These calculated values have been blurred a little, so none is exact

- Si, As on a lattice site complexed with As on a lattice site: approximate HSE06 association energy for As_Si⁺¹ + As_Si⁺¹ + e⁻ ⇌ (As_Si-As_Si)⁺¹ (positive = bound) -0.22 eV
- monoclinic ZrO₂ [P2₁/c, no. 14], Coᵢ migration, monoclinic, charge state +3, unpaired electrons: 2: approximate HSE06 (remark: If the spin changes on the way, to 4 unpaired electrons, the barrier in r2SCAN could be as low as 2.93 eV) (1 0 0) in-plane migration barrier 3 eV
- monoclinic HfO₂ [P2₁/c, no. 14], interstitial H atom complexed with W on the Hf site: approximate HSE06 association energy for W_Hf⁺¹ + Hᵢ⁺¹ ⇌ (W_Hf-Hᵢ)⁺² (positive = bound) -0.14 eV
- sapphire (Al₂O₃), Zr on the Al site complexed with Mg on the Al site: approximate HSE06 association energy for Mg_Al⁻¹ + Zr_Al⁰ ⇌ (Mg_Al-Zr_Al)⁻¹ (positive = bound) -0.02 eV
- HfZrO4 [Pc], C on O's site next to a vacancy of O, an ordered alloy: approximate HSE06 association energy for C_O⁻² + V_O⁻² ⇌ (C_O-V_O)⁻⁴ (positive = bound) -0.02 eV
- AlN, interstitial N complexed with Si on the Al site: approximate HSE06 (remark: the host may rearrange around Si_Al–N_i(-2)) association energy for n-type limit, EF = Ec (positive = bound) 1.84 eV
- α-quartz SiO₂, Al on the Si site complexed with Al on the Si site: approximate HSE06 (-2/-1) double acceptor level below the conduction band 4.95 eV
- β-Si₃N₄ [P6₃/m, no. 176], Mg on the Si site complexed with Al on the Si site: approximate HSE06 (-1/0) acceptor level above the valence band 0.65 eV
- rutile GeO₂ [P4₂/mnm, no. 136], F on the O site complexed with F on the O site: approximate HSE06 association energy for n-type limit, EF = Ec (positive = bound) -0.12 eV
- zincblende Si₀.₅Ge₀.₅, Ga on the Si site complexed with B on the Si site, alloy in an ordered configuration: approximate HSE06 (remark: B_Si–Ga_Si(-2) can rearrange into a lower defect; B_Si(-1) can rearrange into a lower defect) association energy for neutral pair from neutral constituents (positive = bound) -0.29 eV
- hexagonal SiC [P6₃mc, no. 186], V_Si-mediated Sb_Si diffusion, 4H, charge state -2, unpaired electrons: 1: approximate HSE06 migration barrier at least along [1 2 0] 2.9 eV
- GaN, Mg on the Ga site complexed with Fe on the Ga site: approximate HSE06 association energy for Fe_Ga⁰ + Mg_Ga⁰ ⇌ (Fe_Ga-Mg_Ga)⁰ (positive = bound) 0.45 eV
- GaAs, Cu on the Ga site complexed with Be on the Ga site: approximate HSE06 association energy for Be_Ga⁻¹ + Cu_Ga⁰ ⇌ (Be_Ga-Cu_Ga)⁻¹ (positive = bound) -0.3 eV
- 2H-WSe₂ [P6₃/mmc, no. 194], interstitial H atom complexed with N on the Se site: approximate HSE06 association energy for neutral pair from neutral constituents (positive = bound) 3.22 eV
- beta-Ga2O3 [C2/m], Be on Ga's site next to Ge on Ga's site: approximate HSE06 (0/+1) donor level above the valence band 1 eV